Estimates for ideal, clean interfaces

PtSi(101) deposited on TiSi2(001) (Fddd) by surrogate r²SCAN+rVV10 -> work of separation (WoS) 3.2 J m⁻²
SmRh(100) deposited on Re(10-11) by surrogate r²SCAN+rVV10 -> work of separation (WoS) 4.7 J m⁻²
SrBi2O4(100) deposited on Cu2CdSiTe4(103) by surrogate r²SCAN+rVV10 -> work of separation (WoS) 0.4 J m⁻²
Pd2B(101) deposited on Pt3Ge(112) by surrogate r²SCAN+rVV10 -> work of separation (WoS) 3.3 J m⁻²
Ti8C5(0001) deposited on Ti2O(0001) by surrogate r²SCAN+rVV10 -> work of separation (WoS) 5.8 J m⁻²
Fm-3m PtSn2(110) on Fm-3m ZrN(100) by surrogate r²SCAN+rVV10 -> work of separation (WoS) 1.6 J m⁻²
TiAl(110) deposited on LaRu2(100) by surrogate r²SCAN+rVV10 -> work of separation (WoS) 3.6 J m⁻²
Pbca HfO2(001) on Fm-3m BaSe(100) by surrogate r²SCAN+rVV10 -> work of separation (WoS) 0.9 J m⁻²
Lu(10-11) deposited on LaZn5(0001) by surrogate r²SCAN+rVV10 -> work of separation (WoS) 2.9 J m⁻²
Ag2F(01-11) deposited on SiGe(110) by surrogate r²SCAN+rVV10 (remark: this method failed a lab check: work of separation) -> work of separation (WoS) 1.8 J m⁻²
BaAg5(10-10) deposited on ZrSiO4(110) by surrogate r²SCAN+rVV10 (remark: this method failed a lab check: work of separation) -> work of separation (WoS) 0.9 J m⁻²
interface between Ca(111) and rock salt-structured TaC(001) by surrogate r²SCAN+rVV10 (remark: this method has passed no lab check, and failed one on pairs that react) -> interfacial cleavage energy 1.9 J m⁻²
interface between Os(0001) and Al-terminated aluminium diboride-structured AlB2(0001) by surrogate r²SCAN+rVV10 (remark: this method has passed no lab check, and failed one on pairs that react) -> interfacial cleavage energy 4.3 J m⁻²
BaNb4O6(100) deposited on RbI(100) by surrogate r²SCAN+rVV10 (remark: this method failed a lab check: work of separation) -> work of separation (WoS) 0.4 J m⁻²
Nb(100) deposited on Ru2Si(001) by surrogate r²SCAN+rVV10 -> work of separation (WoS) 4.9 J m⁻²
Nb4O5(201) deposited on In(101) by surrogate r²SCAN+rVV10 -> work of separation (WoS) 1.3 J m⁻²
P42/mnm SnO2(101) on I41/a BaMoO4(101) by surrogate r²SCAN+rVV10 -> work of separation (WoS) 1 J m⁻²
LaSb(100) deposited on LaOCl(001) by surrogate r²SCAN+rVV10 (remark: this method failed a lab check: work of separation) -> work of separation (WoS) 0.3 J m⁻²
I41/a SrMoO4(101) on R3m MoS2(0001) by surrogate r²SCAN+rVV10 -> work of separation (WoS) 0.3 J m⁻²
TmTl(111) deposited on TiAl3(101) by surrogate r²SCAN+rVV10 -> work of separation (WoS) 2.5 J m⁻²
Pm-3n V3Sn(110) on P63/mmc Mg(0001) by surrogate r²SCAN+rVV10 -> work of separation (WoS) 2.6 J m⁻²
NiSb(0001) deposited on BaAg5(0001) by surrogate r²SCAN+rVV10 -> work of separation (WoS) 2.2 J m⁻²
TiAl3(112) deposited on CaMg2As2(0001) by surrogate r²SCAN+rVV10 (remark: this method failed a lab check: work of separation) -> work of separation (WoS) 1.2 J m⁻²
Fm-3m Be2C(111) on Pna21 CdP2(100) by surrogate r²SCAN+rVV10 -> work of separation (WoS) 0.6 J m⁻²